# ML estimates for materials that may not exist

* TiSrSiO<sub>5</sub> (C2/c), H<sub>i</sub>: ML-HSE (remark: further charges may be stable) (+/0) defect level above the top of the valence band 3.89 eV
* β-Al<sub>0.5</sub>In<sub>0.25</sub>Ga<sub>1.25</sub>O<sub>3</sub>–β-(Al<sub>0.75</sub>In<sub>0.25</sub>)<sub>2</sub>O<sub>3</sub> heterointerface on β-Ga<sub>2</sub>O<sub>3</sub>(010): an ML model of a dielectric-dependent hybrid with spin–orbit coupling (remark: this method failed a lab check) conduction band offset ΔE<sub>c</sub> (positive if lower in β-Al<sub>0.5</sub>In<sub>0.25</sub>Ga<sub>1.25</sub>O<sub>3</sub>) 0.58 eV
* In<sub>0.9375</sub>Ga<sub>0.0625</sub>As<sub>0.9375</sub>Sb<sub>0.0625</sub>–InAlSb (In fraction 0.375) heterointerface on AlSb(110): ML-HSE06 with spin–orbit coupling (remark: this method failed a lab check) conduction band offset ΔE<sub>c</sub> (positive if lower in In<sub>0.9375</sub>Ga<sub>0.0625</sub>As<sub>0.9375</sub>Sb<sub>0.0625</sub>) 1.47 eV
* CoAl(110)/fluorite-type CaF<sub>2</sub>(110) stack: ML-r²SCAN+rVV10 with HSE06 band edges φ<sub>Bn</sub> 3.82 eV
* I41/a ZrGeO4(001) on I4/mmm K2HgO2(101): ML-r²SCAN+rVV10 (remark: this method failed a lab check) work of separation 0.52 J/m²
* amorphous Ta44Al29Hf19Si8 oxide: ML-r²SCAN (remark: a learned potential made the glass) static relative permittivity 13.3
* AlGeSe<sub>3</sub> (P-31m), neutral V<sub>Al</sub>, under aluminum-rich conditions: ML-r²SCAN defect formation enthalpy ΔH<sub>f</sub> 5.05 eV
* (001) MoYN<sub>3</sub> surface (P2<sub>1</sub>/m), from the bulk band edges: ML-r²SCAN ionization potential 6.16 eV
* Li(110)/orthorhombic perovskite-type CaSnO<sub>3</sub>(001) stack: ML-r²SCAN+rVV10 (remark: this method failed a lab check) work of separation 2.62 J/m²
* (11-20) K<sub>6</sub>OCl<sub>3</sub> surface (R-3c): ML-r²SCAN+rVV10 work function 1.99 eV
* MgAc<sub>2</sub>SiO<sub>6</sub> (R-3): ML-HSE E<sub>form</sub> -3.26 eV atom⁻¹
* MnTi3O7 (P-421m): ML-HSE predicted band gap 2.55 eV
* Rb<sub>3</sub>As(OH)S<sub>3</sub>·H<sub>2</sub>O (P-1): ML-r²SCAN (remark: without LO-TO splitting) maximum zone-center phonon frequency (no LO-TO splitting) 3437 cm⁻¹
* hexagonal MoS<sub>2</sub>(0001)/Hf(0001), fit 4: ML-r²SCAN+rVV10 (remark: this method failed a lab check) work of separation 2.25 J/m²
* Ga<sub>4</sub>TbMg<sub>3</sub> (P4/mmm): ML-r²SCAN E<sub>form</sub> -0.32 eV atom⁻¹
* MgAl2Se4 (I-4), at 300 K: ML-r²SCAN+rVV10 isotopically pure κ<sub>ph</sub> 8.0 W/(m·K)
* InAlP (In fraction 0.25)–InAs heterointerface on GaP(001): ML-HSE06 with spin–orbit coupling (remark: this method failed a lab check) valence band offset ΔE<sub>v</sub> (positive if lower in InAs) -1.29 eV
* amorphous S37Ta25Te38: ML-r²SCAN+rVV10 (remark: a learned potential made the glass) density 6.33 g/cm^3
* (01-18) TiHf<sub>3</sub>Y<sub>3</sub>N<sub>8</sub> surface (R-3m): ML-r²SCAN surface energy 1.23 J/m²
* SnPdI<sub>6</sub> (R-3): ML-r²SCAN+rVV10 E<sub>form</sub> -0.28 eV atom⁻¹
* PuAgRbS<sub>3</sub> (P1): ML-HSE predicted band gap 1.08 eV
* Ca<sub>4</sub>PtRhBa<sub>2</sub> (Amm2): ML-r²SCAN+rVV10 predicted band gap 0.00 eV
* amorphous Te<sub>0.41</sub>Se<sub>0.35</sub>Ge<sub>0.24</sub>: ML-r²SCAN with HSE06's shift (remark: a learned potential made the glass; this method failed a lab check) predicted E<sub>Tauc</sub> 0.93 eV
* Ba<sub>3</sub>AgC<sub>4</sub>O<sub>12</sub> (C2): ML-r²SCAN E<sub>form</sub> -2.03 eV atom⁻¹
* Sr5Cu4Pd (P4/mmm): ML-r²SCAN plasma energy 4.48 eV
* Ga<sub>3</sub>Rb<sub>3</sub>S<sub>5</sub>F<sub>2</sub> (P1): ML-HSE clamped-ion dielectric permittivity ε(∞) 3.32
* BaCa3GeMoN6 (Pmn21), Ca on Ba's site: ML-r²SCAN with HSE06 band edges (remark: further charges may be stable) (0/-) defect level above the top of the valence band 3.25 eV
* (110) UAg<sub>4</sub>O<sub>5</sub> surface (I4/m), from the bulk band edges: ML-HSE ionization potential 6.02 eV
* amorphous Ga79Ge9Sn7Ta5 oxide: ML-r²SCAN+rVV10 (remark: a learned potential made the glass) per-atom formation energy -2.02 eV atom⁻¹
* amorphous Ta<sub>0.46</sub>Se<sub>0.3</sub>Si<sub>0.24</sub>: ML-r²SCAN+rVV10 (remark: a learned potential made the glass) per-atom formation energy -0.45 eV atom⁻¹
* amorphous Si55Al38Y7 oxide: ML-r²SCAN (remark: a learned potential made the glass) ΔE<sub>form</sub> -3.04 eV atom⁻¹
* CsSbP2O7 (C2), interstitial O: an ML model of the study of a defect (r²SCAN, against HSE06's band edges) (remark: further charges may be stable) defect formation energy at mid-gap under the most favorable growth conditions 1.24 eV